Throughout this document, values are a machine-learned model's estimates of what the named functional would produce, not calculations or measurements. Some random noise has been added.

Within the estimated DFT (r2SCAN) approximation, the best-site segregation energy (interface minus semiconductor interior) for one C atom in place of a host Si atom in the interfacial region of a-HfSiO4/Si(001) (remark: an idealized interface; a learned potential made the glass) takes the value about -0.43 eV.
Density functional theory with estimated DFT (r2SCAN) puts the segregation energy per atom (most stable interface position minus a position inside the semiconductor) for interstitial Cu at the interface of Si(111) with an overlayer of Pd (remark: an idealized interface) at -1.7 eV.
System: a single Fe interstitial placed at the Gd5Si3-on-Si(111) interface (remark: an idealized interface); functional: estimated DFT (r2SCAN); interface segregation energy (lowest-energy interface site minus semiconductor bulk site): about -2.27 eV.
The entry for an interface between V3Sn and Si(110) containing the Mo interstitial (remark: an idealized interface) records the estimated DFT (r2SCAN) minimum segregation energy (interface minus semiconductor interior, at the most favourable site) as -2.2 eV.
At the estimated DFT (r2SCAN) level, the segregation energy (minimum dopant energy over interface sites minus its energy within the semiconductor) for N at a site normally held by Ge at the junction of MoNi3 and Ge(111) (remark: an idealized interface) is about -1.29 eV.
Turning to the Ga_Si substitutional defect at the buried interface of NiGa-covered SiGe(001) (remark: an idealized interface), the estimated DFT (r2SCAN) dopant segregation energy (best interface site relative to the semiconductor interior, negative if the interface is preferred) amounts to about -0.57 eV.
Based on estimated DFT (r2SCAN), the interface segregation energy (lowest-energy interface site minus semiconductor bulk site) for the Zn_Si substitutional defect at the interface of Mo (bcc) on Si(111) (remark: an idealized interface) is estimated at -1.70 eV.
For Al at an interstitial site at the plane of contact between Sc and Ge(111) (remark: an idealized interface), estimated DFT (r2SCAN) gives the segregation energy (energy change on moving the dopant from inside the semiconductor to its most stable interface site) as about -3.3 eV.
For interstitial Li at the plane of contact between ScAg and Si(110) (remark: an idealized interface), we find the estimated DFT (r2SCAN) interfacial dopant segregation energy to be about -0.01 eV.
